Machine-learning estimates, not calculations

- α-Al2O3 in R-3c, Ga_Al-P_Al complex: surrogate HSE06 binding energy with the Fermi level at the valence band's top -0.09 eV